{"compound": "sodium mercury fluoride NaHgF3", "space_group": "Pnma, no. 62", "method": "ML-DFT-r2SCAN", "Froehlich coupling parameter of the electron polaron": 4.3}
{"compound": "iridium dinitride", "space_group": "P2_1/c, no. 14", "system": "oxygen interstitial", "method": "ML-r2SCAN, against HSE06's band edges", "ionization energy of the deepest defect level, measured from the nearer band edge [eV]": 0.334}
{"compound": "intermetallic YNb2Ga", "space_group": "Cmcm, no. 63", "method": "ML-DFT-r2SCAN", "reflectivity at the bottom of the spectral dip [%]": 48.9}
{"compound": "tin palladium sulfide SnPd5S", "space_group": "P4/mmm, no. 123", "method": "ML-DFT-r2SCAN", "longitudinal sound velocity [km/s]": 4.40}